NaSb2F12 (P-1) by ML-r2SCAN+rVV10 (remark: without LO-TO splitting) -> highest optical phonon frequency at Γ 701 cm⁻¹
monoclinic BO7Sn4V (Pc) by ML-r²SCAN (remark: without LO-TO splitting) -> highest optical phonon frequency at Γ 1119 cm⁻¹